A fitted model's guesses:

ML-r²SCAN+rVV10 run on P42/mnm GeO2(110) on P212121 BaSiO3(001) finished: interface dipole = 3.05 eV